- NbVB3 [Cmcm], (101) surface: ML-r2SCAN work function 4.39 eV